Output of a DFT surrogate (not simulated directly)

When YScSn2 in I-42m, No. 121 is calculated with ML-DFT-r2SCAN, the interband imaginary permittivity ε″ at 1.25 eV is 23. We ran ML-DFT-HSE06 on a lutetium-on-silicon antisite defect (Lu_Si) in Lu2Si3SnO11 in Pm, No. 6 (remark: further charges may be stable) and found that its (+1/0) charge transition level below the CBM is 5.2 eV. When TaNb7Au4N4 in P-4m2, No. 115 is calculated with ML-DFT-PBEsol, the Young's modulus is 229 GPa. When La5BeSn3Bi6 in P-3m1 is calculated with ML-r²SCAN+rVV10, the DOS at the Fermi level (SOC included) is 0.36 per eV per atom.